# Neural-network predictions for known or invented materials

ML-r²SCAN run on Sr2La2Sn16PtAu in C2/m, No. 12 finished: Young modulus = 59 GPa
ML-r²SCAN run on Pb3ZrSi2O9 in Cm, No. 8 finished: Young modulus = 104 GPa